ML-DFT-r2SCAN predicts that a-Fe37Co28B35 (at.%) (remark: a learned potential made the glass) has a formation energy of -0.04 eV/atom.

ML-r2SCAN+rVV10 predicts that non-crystalline B2O3–Nb2O5–SiO2 (65.5 mol% B2O3, 16.4 mol% Nb2O5, 18.2 mol% SiO2) (remark: a learned potential made the glass) has a formation energy of -2.61 eV/atom.

ML-r2SCAN+rVV10 predicts that non-crystalline HfO2–La2O3–TiO2 (56.4 mol% HfO2, 22.7 mol% La2O3, 20.9 mol% TiO2) (remark: a learned potential made the glass) has a formation energy of -3.71 eV/atom.

ML-r2SCAN+rVV10 gives amorphous Sb48N14Al19H19 at 2.764 g/cm³ (remark: a learned potential made the glass) a formation energy of -0.08 eV/atom.

ML-r2SCAN+rVV10 gives non-crystalline K0.8Zr0.2O0.57N0.15 (remark: a learned potential made the glass) a formation energy of -1.85 eV/atom.

ML-r2SCAN+rVV10 predicts that non-crystalline B23P77 (at.%) (remark: a learned potential made the glass) has a formation energy of -0.09 eV/atom.

ML-r2SCAN+rVV10 gives non-crystalline Hf0.84Ti0.16O0.92N0.72 (remark: a learned potential made the glass) a formation energy of -2.77 eV/atom.

ML-r2SCAN+rVV10 predicts that non-crystalline Ga2O3–SnO2–Al2O3–ZnO (28.1 mol% Ga2O3, 53.4 mol% SnO2, 8.9 mol% Al2O3, 9.6 mol% ZnO) (remark: a learned potential made the glass) has a formation energy of -2.01 eV/atom.

ML-r2SCAN+rVV10 predicts that non-crystalline ZnO–GeO2–Al2O3–WO3 (80.6 mol% ZnO, 10.5 mol% GeO2, 4.7 mol% Al2O3, 4.2 mol% WO3) (remark: a learned potential made the glass) has a formation energy of -1.81 eV/atom.

ML-DFT-r2SCAN gives amorphous Au78B22 (remark: a learned potential made the glass) a formation energy of 0.03 eV/atom.

ML-r2SCAN+rVV10 gives non-crystalline Mg45Te55 (at.%) (remark: a learned potential made the glass) a formation energy of -0.83 eV/atom.

ML-r2SCAN+rVV10 gives non-crystalline Si0.79Mg0.21O1.35N0.3 (remark: a learned potential made the glass) a formation energy of -2.57 eV/atom.

ML-r2SCAN+rVV10 predicts that non-crystalline TiO2–La2O3 (81.7 mol% TiO2, 18.3 mol% La2O3) (remark: a learned potential made the glass) has a formation energy of -3.52 eV/atom.

ML-r2SCAN+rVV10 gives amorphous Al83Sr9Cu8 oxide (remark: a learned potential made the glass) a formation energy of -3.12 eV/atom.

ML-r2SCAN+rVV10 predicts that non-crystalline SnO2–In2O3–SiO2–P2O5 (58.7 mol% SnO2, 12 mol% In2O3, 21.6 mol% SiO2, 7.8 mol% P2O5) (remark: a learned potential made the glass) has a formation energy of -2.04 eV/atom.

ML-r2SCAN+rVV10 gives non-crystalline Ge32Se56S12 (at.%) (remark: a learned potential made the glass) a formation energy of -0.20 eV/atom.